Machine-learning estimates, not calculations

When tetragonal Ca3BN3(110) with a trigonal CaZn2As2(10-11) overlayer is calculated with surrogate r2SCAN+rVV10, the work of separation is 0.8 J/m².
We ran surrogate r2SCAN+rVV10 on Pm-3m TbZn(111) on P63/mcm Ta5N6(0001) and found that its work of separation is 3.7 J/m².
We ran surrogate r2SCAN+rVV10 on orthorhombic SrHfO3(010) with a bcc V(100) overlayer (remark: this method failed a lab check: work of separation) and found that its work of separation is 2.6 J/m².
When Pnma IrGe(001) on Ibam SiS2(110) is calculated with surrogate r2SCAN+rVV10 (remark: this method failed a lab check: work of separation), the work of separation is 0.4 J/m².